Estimated by a model fitted to DFT

[surrogate HSE06] β-Ga2O3, nearest-neighbour configuration of a vacancy on the Ga sublattice and the Cr_i defect: binding energy of the -1 complex = 4.31 eV
[ML-predicted HSE06] baddeleyite-type HfO2, B on Hf's site next to S on O's site (remark: shallow levels aren't counted): +1/-1 level relative to the VBM = 2.49 eV
[ML-predicted HSE06] wurtzite BeO, Mo_Be–V_Be complex with charge -2: migration barrier = 2.47 eV
[ML-predicted HSE06] wurtzite GaN, Ge_Ga-Li_i pair: complex binding energy, Ge_Ga(+1) + Li_i(+1) → Ge_Ga–Li_i(+2) = -0.48 eV
[ML-estimated HSE06] α-quartz SiO2, 1NN complex of an interstitial Na atom with a vacancy on the Si sublattice: pair binding energy at total charge +1 = 0.27 eV
[ML-estimated HSE06] beta-Si3N4, La at a Si site paired with an extra, interstitial O atom (remark: shallow levels aren't counted): +1/0 level, VBM-referenced = 0.67 eV
[ML-predicted HSE06] zinc-blende ZnSe, nearest-neighbour configuration of Ta on the Zn sublattice and a single Cr interstitial (remark: shallow levels aren't counted): transition level above valence band (+3/+2) = 0.06 eV
[surrogate r2SCAN] Al2O3 (R-3c), diffusing Lu interstitials with charge +1, corundum: activation energy for migration = 2.6 eV